Machine-learning estimates, not calculations

| Formula | Theory | Remark | Result |
|---|---|---|---|
| Pm-3n W(111) on Pmn21 WTe2(001) | surrogate r2SCAN+rVV10 | - | interface separation energy 2.14 J/m^2 |
| α-MoB-structured MoB(112)/TiAl(101) interface | surrogate r2SCAN+rVV10 | this method has passed no lab check, and failed one on pairs that react | work of interfacial separation per unit area 4.23 J/m^2 |
| NbC(100)/SnO2(100) | surrogate r2SCAN+rVV10 | this method failed a lab check: work of separation | interface separation energy 1.59 J/m^2 |
| ScPt(110)/Ca2Si(100) | surrogate r2SCAN+rVV10 | this method failed a lab check: work of separation | interface separation energy 1.39 J/m^2 |